Every entry in this file is a machine-learned estimate of what the listed functional would return, not a calculated or measured result. Some random noise has been added.

For the gold(001)/tungsten monoboride (112) stack with carbon at an areal density of 7.8 nm^-2 between the layers (remark: this method has passed no lab check, and failed one on pairs that react), the relaxed film-substrate work of separation expected from ML-r2SCAN+rVV10 is 2.0 J/m².
Entry for the barium(110)/Zr-terminated zirconium diboride (0001) boundary decorated with hydrogen impurities at 1.9e14 cm⁻² (remark: this method has passed no lab check, and failed one on pairs that react): ML-r2SCAN+rVV10 relaxed work of separation (impurity left on the energetically preferred surface) = 1.7 J/m².
ML-r²SCAN | the thallium(0001)/niobium monoboride (111) junction incorporating 0.62 ML of sulfur (remark: not checked against measurements) | relaxed separation energy per unit area | 0.4 J/m²
Density functional theory with ML-r2SCAN+rVV10 puts the relaxed separation energy per unit area for iridium(001) on iridium oxide (110) with 1.1e15 boron atoms per square centimetre between them (remark: this method has passed no lab check, and failed one on pairs that react) at 3.2 J/m².
[ML-r2SCAN+rVV10] The interfacial work of separation for the interface between scandium(0001) and Ta-terminated ditantalum boride (001) containing 14.0 carbon atoms per square nanometre (remark: this method has passed no lab check, and failed one on pairs that react) is about 3.7 J/m².
In ML-r2SCAN+rVV10, the interfacial work of separation associated with a layer of bismuth(0001) on a substrate of vanadium carbide (001) with 7.8 chlorine atoms per square nanometre sandwiched between them (remark: this method has passed no lab check, and failed one on pairs that react) is 0.8 J/m².
For reference, the ML-r2SCAN+rVV10 work of separation after relaxation for the beryllium(0001)/B-terminated tantalum diboride (0001) interface with sulfur at a coverage of 1/3 ML (remark: this method has passed no lab check, and failed one on pairs that react) is 0.83 J/m².
Note on the interface between strontium(111) and Ta-terminated ditantalum nitride (10-11) containing sulfur impurities at 1.1e15 cm⁻² (remark: not checked against measurements): relaxed work of separation (impurity left on the energetically preferred surface) with ML-r²SCAN is 1.79 J/m².
The ML-r²SCAN data give the impurity-modified work of separation for the iridium(111)-on-strontium oxide (110) interface carrying chlorine at an areal density of 12.5 nm^-2 (remark: not checked against measurements) as 0.8 J/m².
Property: separation energy per unit area (after relaxation, impurity kept on the side that minimizes the energy); system: a layer of copper(001) on a substrate of ruthenium diboride (110) with chromium at a coverage of 0.57 ML sandwiched between them (remark: not checked against measurements); ML-r²SCAN value: 3.5 J/m².
